Machine-learning estimates, not calculations

cubic Na(110) deposited on cubic PrHg(110) was studied in ML-estimated r²SCAN+rVV10, where its work of separation equals 0.86 J/m².
Within ML-estimated r²SCAN+rVV10, hexagonal Ti₂InN(0001) deposited on orthorhombic Mg₂PN₃(100) (remark: this method failed a lab check: work of separation) is found to have a work of separation of 1.55 J/m².
hexagonal BN(0001) deposited on rhombohedral Ba₃As₂O₈(0001) was studied in ML-estimated r²SCAN+rVV10, where its work of separation equals 0.38 J/m².
Pbam Y4C5(010) on P63/mcm Ti5Si3(0001) was studied in ML-estimated r²SCAN+rVV10, where its work of separation equals 3.9 J/m².
rhombohedral RbTmO₂(0001) deposited on cubic BAs(111)B was studied in ML-estimated r²SCAN+rVV10, where its work of separation equals 0.52 J/m².
P6222 NbSi2(10-10) on Fd-3m NdPt2(110) was studied in ML-estimated r²SCAN+rVV10, where its work of separation equals 3.69 J/m².
Within ML-estimated r²SCAN+rVV10, hexagonal Nb₂AlC(0001) deposited on cubic ScNi₂(111) is found to have a work of separation of 4.82 J/m².
Within ML-estimated r²SCAN+rVV10, tetragonal Ti₅Se₄(110) deposited on tetragonal ThCl₄(101) (remark: this method failed a lab check: work of separation) is found to have a work of separation of 0.64 J/m².